# Neural-network predictions (not simulated directly)

We ran ML-r²SCAN+rVV10 on P-phase Cu2MoS4 and found that its effective mass of electrons is 1.34 mₑ.
We ran ML-r²SCAN+U on LiNiTiO4 (space group C2/c, #15) and found that its effective mass of electrons is 2.01 mₑ.
We ran ML-r²SCAN on Na3La3PbO8 (space group R-3m, #166) and found that its effective mass of electrons is 0.60 mₑ.
When AgMn4F10 (space group C2/m, #12) is calculated with ML-r²SCAN, the effective mass of electrons is 2.50 mₑ.
We ran ML-r²SCAN on Ba3Ti3O6(RhO3)2 (space group P-62m, #189) and found that its effective mass of electrons is 2.65 mₑ.
We ran ML-r²SCAN on SrBiO2F (space group P1) and found that its effective mass of electrons is 0.97 mₑ.
When Mn2Co2Cl3OF4 (space group Pnma, #62) is calculated with ML-r²SCAN+U, the effective mass of electrons is 18.9 mₑ.
When SrZn(CO3)2 (space group R-3, #148) is calculated with ML-r²SCAN, the effective mass of electrons is 0.90 mₑ.
We ran ML-r²SCAN+rVV10 on K3In2AtPbBr6 (space group P2/c, #13) and found that its effective mass of electrons is 0.46 mₑ.
When BeP2 (space group P-1, #2) is calculated with ML-r²SCAN, without spin-orbit coupling, the effective mass of electrons is 0.52 mₑ.
We ran ML-r²SCAN+rVV10, without spin-orbit coupling, over all directions on HfSnAs2Pb2Cl2O8 (space group P21/c) and found that its effective mass of electrons is 0.88 mₑ.
We ran ML-r²SCAN on SrSeO3 (space group Pmmn, #59) and found that its effective mass of electrons is 1.56 mₑ.
When SrCoPdF6 (space group P312) is calculated with ML-r²SCAN, the effective mass of electrons is 16.4 mₑ.
When sodalite-type Ca4Al6O12Te is calculated with ML-r²SCAN, the effective mass of electrons is 0.41 mₑ.
When Na4CuI5 (space group R3m) is calculated with ML-r²SCAN+rVV10, the effective mass of electrons is 0.32 mₑ.
When Na2SnBr6 (space group P-31m) is calculated with ML-r²SCAN+rVV10, the effective mass of electrons is 0.70 mₑ.
When Ca2MnTe3 (space group Cmcm, #63) is calculated with ML-r²SCAN+rVV10, the effective mass of electrons is 0.61 mₑ.
We ran ML-r²SCAN on Al4N2Te2Se (space group C2/m, #12) and found that its effective mass of electrons is 0.41 mₑ.
We ran ML-r²SCAN+rVV10 on CsLiNa2O2 (space group P4mm) and found that its effective mass of electrons is 0.40 mₑ.
When CeHfO4 (space group C2/m, #12) is calculated with ML-r²SCAN, the effective mass of electrons is 24.7 mₑ.
When CsSc3S5 (space group P21/c) is calculated with ML-r²SCAN+rVV10, the effective mass of electrons is 1.26 mₑ.
When Ca2LaAgSe4 (space group P2/m, #10) is calculated with ML-r²SCAN+rVV10, the effective mass of electrons is 0.52 mₑ.
We ran ML-r²SCAN+U+rVV10 on PuO2 (space group R3m, #160) and found that its effective mass of electrons is 6.6 mₑ.
We ran ML-r²SCAN on ZnAgPuO5 (space group I41/a, #88) and found that its effective mass of electrons is 4.6 mₑ.